Estimated by a model fitted to DFT

Compound, Space group, Case, Method, Remark, Result
m-HfO2, -, O-site P neighboring Hf-site Sn (P_O–Sn_Hf), ML-estimated hybrid DFT (HSE06), shallow levels aren't counted, transition level (+7/+5) above Ev 0.91 eV
GaN, -, Ga-site Ca neighboring a C interstitial defect (Ca_Ga–C_i), estimated hybrid DFT (HSE06), shallow levels aren't counted, acceptor level (0/-1) above Ev 2.37 eV
3C-SiC, F-43m, C-site Cl neighboring C-site Cr (Cl_C–Cr_C), ML-predicted hybrid DFT (HSE06), shallow levels aren't counted, triple donor level (+3/+2) above Ev 1.34 eV
monoclinic ZrO2, P21/c, O-site F neighboring O-site Se (F_O–Se_O), surrogate hybrid DFT (HSE06), shallow levels aren't counted, transition level (+3/+1) above Ev 1.51 eV
cubic CaF2, Fm-3m, Ca-site Al neighboring a Li interstitial defect (Al_Ca–Li_i), surrogate hybrid DFT (HSE06), shallow levels aren't counted, transition level (+2/0) above Ev 7.82 eV
rutile TiO2, P42/mnm, Ti-site Ga neighboring Ti-site Na (Ga_Ti–Na_Ti), ML-estimated hybrid DFT (HSE06), shallow levels aren't counted, double acceptor level (-1/-2) above Ev 0.52 eV